Formula & Space group & System & Functional & RPBE adsorption energy of H [eV] \\
\hline
SrNb2O6 & P21/c & (012) surface & ML-RPBE & 0.69 \\